Estimated by a model fitted to DFT

[ML-r2SCAN+rVV10] NiSb₂(010) (Pnnm) on LiI(100) (Fm3̄m) (remark: this method failed a lab check: work of separation): work of interfacial separation = 0.24 J/m2